{"formula": "BaSrB8O14", "sg": "P-1", "case": "(101) surface, from the bulk band edges", "xc": "ML-r²SCAN+U", "E_vac − E_VBM [eV]": 7.27}
{"formula": "(1 1 0)-oriented ScLiGeO4 surface", "sg": "No. 91", "case": "from the bulk band edges", "xc": "ML-r2SCAN", "E_vac − E_VBM [eV]": 6.80}
{"formula": "(1 0 0)-oriented ordered RbIn0.5Ga0.5O2 surface", "sg": "No. 15", "case": "from the bulk band edges", "xc": "ML-HSE06", "E_vac − E_VBM [eV]": 5.10}
{"formula": "(1 2 0)-oriented GaCuBaP2 surface", "sg": "No. 60", "case": "from the bulk band edges", "xc": "ML-r²SCAN+rVV10", "E_vac − E_VBM [eV]": 3.46}